These calculated values have been blurred a little, so none is exact

approximate HSE06 predicts that the V_F-V_F pair in CaF2 (Fm-3m) (remark: at or just beyond a band edge in HSE06) has a transition level above valence band (-1/-2) of 9.66 eV.
approximate HSE06 gives a complex of a Ge atom occupying a C site and an O_C substitution in diamond a transition level above valence band (-1/-2) of 4.27 eV.
approximate HSE06 predicts that Y on the Al sublattice directly beside Zr substituting for Al in w-AlN has a neutral complex dissociation energy of -0.39 eV.
approximate r2SCAN gives interstitial Au atoms in charge state +1 in θ-Al2O3 an energy barrier for diffusion (excluding formation) (along [0 1 0]) of 0.24 eV.
approximate HSE06 gives vacancy-assisted Be on B sites (with V_B) in charge state -4 in BN (zinc-blende) (remark: The guest and the vacancy have formal charges of one sign, so they may repel, and be kept together only by the definition) an energy barrier for diffusion (excluding formation) (in all three dimensions) of 3.54 eV.
approximate HSE06 gives a complex of substitutional Mg on the Zr sublattice and Y on the Zr site in monoclinic ZrO2 (remark: the host may rearrange around Mg_Zr–Y_Zr(+2); the host may rearrange around Mg_Zr(+1); the host may rearrange around Y_Zr(+1)) a binding energy (positive if they attract) (Mg_Zr(+1) + Y_Zr(+1) → Mg_Zr–Y_Zr(+2)) of 0.69 eV.
approximate HSE06 predicts that a complex of aluminum replacing a silicon atom and an Al_Si substitution in β-Si3N4 (P63/m) has an energy lowering upon pairing, Al_Si(0) + Al_Si(0) → Al_Si–Al_Si(0) of -0.12 eV.
approximate HSE06 predicts that the nearest-neighbour pair of S at a site normally held by O and substitutional Sn on the Hf site in monoclinic HfO2 (P21/c) (remark: a level of S_O–Sn_Hf may be missing) has a complex binding energy, S_O(+4) + Sn_Hf(0) → S_O–Sn_Hf(+4) of 0.36 eV.
approximate HSE06 gives the Al_Ga substitutional defect adjacent to Be on the Ga sublattice in wurtzite GaN (P63mc) a binding energy evaluated at the conduction band's bottom of 0.01 eV.
approximate HSE06 gives Ge on the Y site next to a missing O atom in bixbyite Y2O3 a fixed-charge binding energy for Ge_Y(+1) + v_O(0) → Ge_Y–v_O(+1) of 2.46 eV.
approximate r2SCAN predicts that the +1 state of Ti on interstitial sites in GaP (zinc-blende, unpaired electrons: 3) has a migration barrier (in all three dimensions) of 1.57 eV.
approximate HSE06 gives the nearest-neighbour pair of substitutional Si on the Ge site and the Al-on-Ge substitution in germanium a binding energy (positive if they attract) (between neutral defects) of -0.55 eV.